Surrogate-model predictions

| Compound | Symmetry | Case | Functional | Remark | Result |
|---|---|---|---|---|---|
| silicon | - | O_i defect as a nearest neighbour of one Be atom in an interstitial position | ML-HSE06 | - | binding energy when E_F lies at the conduction band's bottom 0.74 eV |
| 4H-SiC | - | Mg at a C site paired with N on the Si site | estimated HSE06 | - | binding energy (positive if they attract) (Mg_C(-2) + N_Si(+1) → Mg_C–N_Si(-1)) 3.64 eV |
| orthorhombic Si2N2O | - | Si_O substitutional defect paired with Ga on the O sublattice at nearest-neighbour distance | ML-predicted HSE06 | - | pair binding energy (Ga_O(+1) + Si_O(+1) → Ga_O–Si_O(+2)) 1.66 eV |
| wurtzite AlN | P63mc | Ga substituting for N and Si at a site normally held by N on neighbouring sites | ML-estimated HSE06 | shallow levels aren't counted | energy of the +4/+3 transition below the conduction band bottom 5.28 eV |
| zinc-blende InP | F-43m | F_P substitutional defect with Be on the In sublattice as its nearest neighbour | ML-estimated HSE06 | - | neutral-state association energy 1.8 eV |
| BeO | P63mc | S_O with a neighbouring V_O, q = +2, wurtzite | ML-r2SCAN | - | kinetic barrier to long-range diffusion 2.9 eV |
| zinc-blende GaAs | - | first-neighbour pair formed by Te occupying one As site and the Sr-on-Ga substitution | ML-estimated HSE06 | - | neutral-state association energy 1.69 eV |
| baddeleyite-type HfO2 | - | complex of the V_O defect and substitutional Ni on the Hf site at nearest-neighbour separation | ML-predicted HSE06 | shallow levels aren't counted | depth of the -3/-4 level below the CBM 0.22 eV |
| zinc-blende GaSb | - | Ga on Sb's site next to Y on Ga's site | ML-predicted HSE06 | - | binding energy (positive if they attract) (Ga_Sb(-1) + Y_Ga(0) → Ga_Sb–Y_Ga(-1)) 0.3 eV |
| rhombohedral LaAlO3 | R-3c | 1NN complex of one Zr atom in place of a host La atom with substitutional Sn on the Al site | ML-HSE06 | - | binding energy (positive if they attract) (Sn_Al(0) + Zr_La(0) + e⁻ → Sn_Al–Zr_La(-1)) 0.56 eV |
| α-Al2O3 | R-3c | B on Al's site next to Zr on Al's site | surrogate HSE06 | shallow levels aren't counted | transition level for -2/-3 relative to the VBM 7.66 eV |
| diamond | - | As_C–V_C pair in charge state -2 | estimated r2SCAN | - | diffusion barrier 7.45 eV |
| beta-Si3N4 | - | substitutional Be impurity at the Si site complexed with an interstitial vanadium atom | ML-estimated HSE06 hybrid DFT | shallow levels aren't counted | trap level E_t − E_v (0/+) 0.83 eV |
| fluorite CaF2 | - | Ca_F-Li_Ca pair | estimated HSE06 | - | binding energy of the complex formed via Ca_F(+4) + Li_Ca(0) → Ca_F–Li_Ca(+4) 2.73 eV |
| c-In2O3 | - | Be_In substitutional defect immediately neighbouring the Si-on-O substitution | ML-HSE06 | - | binding energy for Be_In(-1) + Si_O(+2) → Be_In–Si_O(+1) 2.65 eV |
| zinc-blende SiGe | F-43m | B_Si-P_Si complex, an ordered alloy | estimated HSE06 | - | pair binding energy (B_Si(-1) + P_Si(+1) → B_Si–P_Si(0)) 0.28 eV |
| wurtzite GaN | - | interstitial Be next to interstitial F | ML-estimated HSE06 | - | Fermi-level-dependent binding energy at mid-gap 1.62 eV |
| monoclinic ZrO2 | - | Re on Zr's site next to interstitial N | estimated HSE06 | shallow levels aren't counted | ε(+4/+2) above the valence band maximum 1.69 eV |
| rutile SnO2 | P42/mnm | aluminum substituting for tin paired with tellurium on the oxygen site | ML-HSE06 | - | pair binding energy (Al_Sn(-1) + Te_O(0) → Al_Sn–Te_O(-1)) 0.62 eV |
| Sc2O3 | - | Ta interstitial carrying total charge +2, bixbyite | ML-predicted r2SCAN | - | migration barrier 2.27 eV |
| anatase TiO2 | I41/amd | complex of K at a site normally held by Ti and C substituting for O at nearest-neighbour separation | surrogate HSE06 | - | charge-neutral pair binding energy 6.58 eV |
| zinc-blende ZnTe | - | C at a Te site paired with a C_Te substitution | ML-estimated HSE06 | - | binding energy (positive if they attract) (between neutral defects) 0.83 eV |
| sphalerite-type CdTe | - | Ga_Cd substitutional defect next to C on the Cd sublattice | ML-estimated HSE06 | - | complex binding energy, C_Cd(0) + Ga_Cd(+1) → C_Cd–Ga_Cd(+1) 0.25 eV |
| zinc-blende GaP | - | As_Ga-Cl_i complex | ML-estimated HSE06 | shallow levels aren't counted | ε(0/-1) measured down from the conduction band edge 0.78 eV |
| α-quartz SiO2 | - | nearest-neighbour pair of substitutional As on the Si site and Sc substituting for Si | surrogate HSE06 | - | energy gain upon As_Si(+1) + Sc_Si(-1) → As_Si–Sc_Si(0) 1.41 eV |
| quartz-type GeO2 | - | extra H atom between lattice sites directly beside substitutional Na on the Ge site | ML-predicted HSE06 | - | defect-pair binding energy for Na_Ge(-2) + H_i(+1) → Na_Ge–H_i(-1) 2.83 eV |
| hafnon, HfSiO4 | - | nearest-neighbor pair of a F interstitial and La at a Hf site | ML-estimated HSE06 | - | binding energy (attraction positive) for La_Hf(-1) + F_i(-1) → La_Hf–F_i(-2) 0.11 eV |
| monoclinic Ga2O3 | - | extra Li atom between lattice sites and one Co atom in an interstitial position on neighbouring sites | ML-predicted HSE06 | - | neutral complex dissociation energy -0.28 eV |
| 2H-WSe2 | - | complex of Sb in place of one W atom and Ti in place of one W atom | ML-HSE06 | - | defect-pair binding energy for Sb_W(-1) + Ti_W(0) → Sb_W–Ti_W(-1) 0.03 eV |
| Cu2O | Pn-3m | W migration by the interstitial mechanism, cuprite, charge +2 | ML-predicted HSE06 | - | energy barrier for diffusion (excluding formation) 1.12 eV |
| zinc-blende ZnS | - | Nb_Zn–V_Zn complex with charge -2 | surrogate r2SCAN | - | long-range migration barrier 1.58 eV |
| MgO | Fm-3m | Sb_i^+3, rock-salt | ML-r2SCAN | - | migration barrier 2.32 eV |